Estimates for ideal, clean interfaces

P6/mmm YbSi2(10-11) on Pm-3m KMgH3(110) by ML-r²SCAN+rVV10 (remark: this method failed a lab check: work of separation) => work of separation (WoS) 1.06 J m⁻²
film of fcc nickel(100) on hexagonal titanium(10-10) by ML-r²SCAN+rVV10 => work of separation (WoS) 5.62 J m⁻²
antimony(0001)–CrB-type niobium monoboride (010) interface by ML-r²SCAN+rVV10 (remark: this method has passed no lab check, and failed one on pairs that react) => interfacial cleavage energy 2.14 J m⁻²
Cmcm CaTi2O4(010) on Pm-3m MgAu(110) by ML-r²SCAN+rVV10 => work of separation (WoS) 1.69 J m⁻²
Fm-3m NdSe(100) on F-43m BP(110) by ML-r²SCAN+rVV10 (remark: this method failed a lab check: work of separation) => work of separation (WoS) 1.48 J m⁻²
film of tetragonal Nb5Te4(110) on cubic vanadium nitride (100) by ML-r²SCAN+rVV10 => work of separation (WoS) 0.81 J m⁻²
Fm-3m MgO(100) on Pnma BaCl2(100) by ML-r²SCAN+rVV10 => work of separation (WoS) 0.26 J m⁻²
Fm-3m TiN(100) on P63/mmc NiSb(10-11) by ML-r²SCAN+rVV10 => work of separation (WoS) 1.98 J m⁻²